Machine-learning estimates, not calculations

Lu on Hf's site next to Mg on Hf's site in monoclinic HfO2 (space group P21/c) was studied in estimated HSE06, where its binding energy (positive if they attract) (Fermi level at the host's own trapped hole's level) equals 0.64 eV.
A complex of tantalum replacing indium and yttrium replacing indium in indium gallium zinc oxide (InGaZnO4) (space group P2/m) (ordered alloy structure) was studied in ML-estimated HSE06, where its binding energy (positive if they attract) (between neutral defects) equals 0.17 eV.
S on C's site next to interstitial Cl in 4H-SiC (space group P63mc) was studied in estimated HSE06, where its binding energy (positive if they attract) (S_C(0) + Cl_i(-1) → S_C–Cl_i(-1)) equals 0.75 eV.
Within ML-predicted HSE06, a complex of iron replacing hafnium and titanium replacing hafnium in hafnium(IV) silicate (HfSiO4) (space group I4_1/amd) (remark: shallow levels aren't counted) is found to have a transition level above valence band (+1/0) of 0.69 eV.
Silicon hopping between interstitial positions in germanium (Ge) (space group Fd-3m) (diamond-cubic, doubly positive) was studied in ML-estimated HSE06, where its migration barrier equals 1.09 eV.
Within estimated HSE06, a complex of phosphorus replacing aluminum and a missing arsenic atom in cubic aluminium arsenide is found to have a binding energy (positive if they attract) (P_Al(+2) + v_As(+1) → P_Al–v_As(+3)) of -0.15 eV.
Cl on N's site next to Mn on Ga's site in wurtzite GaN (space group P63mc) was studied in ML-estimated HSE06, where its binding energy (positive if they attract) (between neutral defects) equals 2.79 eV.
Within ML-HSE06, a complex of selenium replacing sulfur and a missing sulfur atom in tungstenite (tungsten(IV) sulfide) (space group P6_3/mmc) is found to have a binding energy (positive if they attract) (Se_S(0) + v_S(0) → Se_S–v_S(0)) of 0.02 eV.